ML estimates for materials that may not exist

* PdGeF6 (R-3): ML-r2SCAN and HSE06 static permittivity 5.01